Estimated by a model fitted to DFT

Pnma YCuS2(100) on P4/nmm LaCuOS(001) by surrogate r2SCAN+rVV10 => W_sep 0.96 J/m2
dicobalt silicide (001) (Pnma) on Pm (0001) (P63/mmc) by surrogate r2SCAN+rVV10 => W_sep 3.44 J/m2